According to ML-r2SCAN+rVV10 with HSE06 band edges, Ag(001) on MgF2(110) (rutile structure) has an electron barrier height of 2.63 eV.

At the ML-r2SCAN+rVV10 level, cubic CoSi2 (110) with a cubic RbI (110) overlayer (remark: this method failed a lab check) shows a separation work of 0.42 J/m².

According to ML-r2SCAN+rVV10, without spin-orbit coupling, averaged at 300 K, over all directions, ScCsSe2 in No. 166 has an avg. mh* of 0.61 mₑ.

According to ML-HSE06 + SOC, the In0.1875Ga0.8125As0.25Sb0.75/AlSb0.9375As0.0625 heterojunction, strained to InAs (001) (remark: this method failed a lab check) has a CBM of AlAs0.0625Sb0.9375 relative to In0.1875Ga0.8125As0.25Sb0.75 of 0.73 eV.

At the ML-r2SCAN+rVV10 with HSE06 band edges level, Au(111) on ThO2(111) (fluorite structure) shows an electron barrier height of 3.35 eV.

According to ML-HSE06 + SOC, the Al0.6875In0.3125N/In0.0625Al0.5Ga0.4375N heterojunction, strained to GaN (0001) (remark: this method failed a lab check) has a CBM of In0.0625Al0.5Ga0.4375N relative to In0.3125Al0.6875N of 0.60 eV.

At the ML-r2SCAN+rVV10 level, P42/nmc HfO2(100) on F-43m SiC(110) (remark: this method failed a lab check) shows a separation work of 2.39 J/m².

At the ML-r²SCAN level, ZrIr3 deposited on c-BN (001) shows an interfacial energy of 3.76 J/m².

At the ML-r²SCAN level, ordered BaGa1.5Al0.5Ge2 in No. 115 shows a shear modulus of elasticity of 27.0 GPa.

According to an ML model of a dielectric-dependent hybrid + SOC, the Bi0.5La0.5ScO3/KTaO3 heterojunction, strained to SrTiO3 (001) (remark: this method failed a lab check) has a VBM of La0.5Bi0.5ScO3 relative to KTaO3 of 1.22 eV.

At the ML-r2SCAN+rVV10 level, NbAgNaCsTe4 in No. 10 shows a CBM effective mass of 1.48 mₑ.

At the ML-r2SCAN+rVV10 level, VNb2Sc9Se11O in No. 5 shows a formation energy from the elements of -1.84 eV per atom.

According to ML-r²SCAN, Ti6Hg3N5 in No. 194 has a formation energy from the elements of -1.40 eV per atom.

At the ML-r²SCAN level, RuYb2H6 in No. 225 shows a ħω_p of 0.84 eV.

At the ML-r2SCAN+rVV10 level, Sr4AsPCl2 in P2/m shows a formation energy from the elements of -2.00 eV per atom.

According to ML-r2SCAN with hybrid band edges, Sc0.6Y0.4O1.5 in contact with ML MoS2 (remark: a learned potential made the glass; this method failed a lab check) has an electron barrier height of 3.25 eV.